Estimated by a model fitted to DFT

| Formula | Symmetry | Case | Theory | Remark | Result |
|---|---|---|---|---|---|
| polar orthorhombic HfO2 | - | Se_O-Zr_Hf pair | ML-estimated HSE06 | shallow levels aren't counted | position of the +4/+2 level above the VBM 1.06 eV |
| wurtzite BeO | - | Ba-for-Be substitution complexed with interstitial vanadium | estimated HSE06 | shallow levels aren't counted | ε(1+/0) − Ev 6.83 eV |
| Si2N2O | Cmc21 | substitutional Cl on the O site adjacent to a single Li atom replacing Si | estimated HSE06 | shallow levels aren't counted | transition level above valence band (+2/+1) 0.01 eV |
| bixbyite In2O3 | Ia-3 | Be_In substitutional defect and the Mn_i defect on neighbouring sites | surrogate HSE06 | shallow levels aren't counted | ε(+2/+1) − E_V 1.97 eV |
| fluorite CaF2 | - | beryllium replacing a calcium atom paired with cadmium in place of one calcium atom | ML-HSE06 | shallow levels aren't counted | E(0/-2) − E_VBM 8.08 eV |
| HfZrO4 | Pc | Al in place of one Hf atom next to a V_O vacancy, an ordered alloy | ML-estimated HSE06 | shallow levels aren't counted | 0/-1 ionization level above the VBM 4.37 eV |
| hexagonal La2O3 | - | Be at an interstitial site immediately neighbouring an interstitial Cu atom | estimated HSE06 | shallow levels aren't counted | ε(+3/+1) referenced to the valence band edge 3.78 eV |
| hafnon (HfSiO4) | - | Zn substituting for Hf and the Si_Hf substitutional defect side by side | estimated HSE06 | shallow levels aren't counted | location of ε(-2/-3) above the valence band edge 5.77 eV |
| zinc-blende AlAs | F-43m | Ca on Al's site next to a vacancy of As | estimated HSE06 | shallow levels aren't counted | +2/0 ionization level above the VBM 0.6 eV |
| wurtzite GaN | P63mc | Be in place of one Ga atom paired with Nb on the Ga site | ML-HSE06 | shallow levels aren't counted | energy of the 0/-1 transition above the valence band top 3.17 eV |
| α-Al2O3 | - | complex of P substituting for Al and the C_Al substitutional defect at nearest-neighbour separation | ML-estimated HSE06 | shallow levels aren't counted | 0/-1 charge-state transition energy above the VBM 4.97 eV |
| rutile SnO2 | - | substitutional As on the Sn site and Mg at a site normally held by Sn side by side | ML-HSE06 | shallow levels aren't counted | thermodynamic +1/0 level above the valence band 0.65 eV |
| diamond | - | 1NN complex of a single Ni atom replacing C with the Li_C substitutional defect | ML-predicted HSE06 | shallow levels aren't counted | ε(+2/+1) above the valence band maximum 0.07 eV |
| InGaZnO4 | P2/m | Li in place of one In atom next to Sr at a Zn site, an ordered alloy | surrogate HSE06 | shallow levels aren't counted | +1/0 level, VBM-referenced 0.52 eV |
| β-Si3N4 | - | Zr_Si substitutional defect with the H interstitial as its nearest neighbour | ML-HSE06 | shallow levels aren't counted | ε(-1/-2) referenced to the valence band edge 5.16 eV |
| β-Ga2O3 | - | Ca on Ga's site next to Nb on Ga's site | ML-estimated HSE06 | shallow levels aren't counted | ε(+2/+1) referenced to the valence band edge 0.19 eV |
| 4H-silicon carbide | - | complex of C-site Re and Si-site vanadium | ML-DFT-HSE06 | shallow levels aren't counted | transition level above valence band (+1/0) 2.1 eV |
| bulk hexagonal BN | - | interstitial Mn atom directly beside Sn on the B sublattice | surrogate HSE06 | shallow levels aren't counted | transition level above valence band (0/-1) 5.05 eV |
| cubic Y2O3 | Ia-3 | substitutional Ge on the Y sublattice next to Ta on the Y site | ML-HSE06 | shallow levels aren't counted | transition level above valence band (-2/-3) 5.36 eV |
| α-quartz SiO2 | - | Cu on Si's site next to Mg on Si's site | estimated HSE06 | shallow levels aren't counted | (-4/-5) level measured from the valence band maximum 6.04 eV |
| zinc-blende GaAs | - | complex of B in place of one Ga atom and a K_Ga substitution | ML-HSE06 | shallow levels aren't counted | -1/-2 ionization level above the VBM 0.66 eV |
| zincite (ZnO) | - | nearest-neighbour configuration of interstitial Cr and a single Na interstitial | ML-HSE06 | shallow levels aren't counted | location of ε(+2/+1) above the valence band edge 1.84 eV |
| anatase TiO2 | I41/amd | I occupying one O site paired with the H interstitial at nearest-neighbour distance | ML-predicted HSE06 | shallow levels aren't counted | +4/+2 charge-state transition energy above the VBM 1.17 eV |
| ZnTe | F-43m | complex of bromine substituting for tellurium and a beryllium atom at an interstitial site | ML-HSE06 | shallow levels aren't counted | E(+1/0) − E_VBM 2.2 eV |
| silicon | - | nearest-neighbor pair of a Na_i interstitial and a Cl interstitial | ML-HSE06 | shallow levels aren't counted | ε(+1/0) referenced to the valence band edge 0.86 eV |
| litharge-type SnO | - | interstitial Fe next to interstitial Mn | ML-HSE06 | shallow levels aren't counted | thermodynamic +2/+1 level above the valence band 0.41 eV |
| bulk 2H-MoS2 | - | Re_Mo-C_i pair | estimated HSE06 | shallow levels aren't counted | thermodynamic +2/+1 level above the valence band 0.18 eV |
| zinc-blende InP | - | Y-on-In substitution and substitutional Nb on the In site side by side | estimated HSE06 | shallow levels aren't counted | transition level above valence band (+2/+1) 0.75 eV |
| zircon, ZrSiO4 | - | Ba on the Zr site paired with S on the O site | estimated HSE06 | shallow levels aren't counted | thermodynamic charge transition level (0/-2) from the valence band 2.58 eV |
| wurtzite AlN | P63mc | Fe_Al-K_i pair | estimated HSE06 | shallow levels aren't counted | energy of the +1/0 transition above the valence band top 2.57 eV |
| monoclinic ZrO2 | P21/c | Ga on Zr's site next to interstitial Mn | ML-HSE06 | shallow levels aren't counted | +2/+1 level relative to the VBM 2.23 eV |
| rutile GeO2 | P42/mnm | nearest-neighbour pair of Al at a site normally held by Ge and the F interstitial | surrogate HSE06 | shallow levels aren't counted | transition level above valence band (0/-1) 1.03 eV |